Estimates from a network trained on simulations for materials that may not exist (not simulated directly)

We ran ML-r2SCAN on NaCaCoH6 (sodium calcium cobalt hydride) in F-43m and found that its r2SCAN gap without the coupling is 2.61 eV.